Learned estimates of DFT results for materials that may not exist (not calculations):

According to ML-HSE06 + spin-orbit coupling, the MgS0.4375Se0.5625/MgSe heterojunction on a (001) ZnSe0.9375Te0.0625 substrate (remark: this method failed a lab check) has a valence band offset (MgS0.4375Se0.5625 relative to MgSe) of -0.23 eV.